Surrogate-model predictions

According to ML-estimated r2SCAN+rVV10, trigonal Ta₂C(101̄0)/wurtz-stannite Cu₂MgSiS₄(110) (remark: this method failed a lab check: work of separation) has a work of separation of 2.44 J/m2.
At the ML-estimated r2SCAN+rVV10 level, rock-salt LaBi(100)/Td-WTe₂(001) shows a work of separation of 0.48 J/m2.
At the ML-estimated r2SCAN+rVV10 level, cubic YH₂(111)/rhombohedral MoS₂(0001) (remark: this method failed a lab check: work of separation) shows a work of separation of 0.81 J/m2.
At the ML-estimated r2SCAN+rVV10 level, rhombohedral RbYS₂(112̄0)/tetragonal Li₂CN₂(101) shows a work of separation of 0.55 J/m2.
According to ML-estimated r2SCAN+rVV10, the interface between Al(111) and shcherbinaite-type V₂O₅(001) (remark: this method failed a lab check: a work of adhesion's change between two substrates) has a work of separation of 2.5 J/m2.
At the ML-estimated r2SCAN+rVV10 level, cubic YPt₃(111)/trigonal SrMg₂N₂(0001) (remark: this method failed a lab check: work of separation) shows a work of separation of 1.86 J/m2.
According to ML-estimated r2SCAN+rVV10, Pm-3m LaSn3(100) on Fm-3m TmN(100) (remark: this method failed a lab check: work of separation) has a work of separation of 1.56 J/m2.
At the ML-estimated r2SCAN+rVV10 level, P-3m1 TiTe2(0001) on P4/mmm PdHg(111) shows a work of separation of 1.08 J/m2.
According to ML-estimated r2SCAN+rVV10, P6/mmm TaB2(10-12) on Pm-3m TiRu(110) has a work of separation of 4.49 J/m2.
According to ML-estimated r2SCAN+rVV10, cubic HfB₁₂(100)/orthorhombic TiSi(110) has a work of separation of 3.26 J/m2.
According to ML-estimated r2SCAN+rVV10, cubic Ni₃Ge(100)/tetragonal LaOF(001) (remark: this method failed a lab check: work of separation) has a work of separation of 1.11 J/m2.
At the ML-estimated r2SCAN+rVV10 level, B2 YAg(110)/hcp Lu(101̄1) shows a work of separation of 2.24 J/m2.
According to ML-estimated r2SCAN+rVV10, hexagonal Pm(0001)/cubic V₃Sn(111) has a work of separation of 3.22 J/m2.
At the ML-estimated r2SCAN+rVV10 level, cubic SrCl₂(110)/orthorhombic Sr₃GeO(100) shows a work of separation of 0.75 J/m2.
According to ML-estimated r2SCAN+rVV10, rhombohedral Ti₂O₃(0001)/cubic ScS(100) has a work of separation of 1.19 J/m2.
At the ML-estimated r2SCAN+rVV10 level, TiSi₂(111) (Fddd)/tetragonal FePd(001) shows a work of separation of 4.35 J/m2.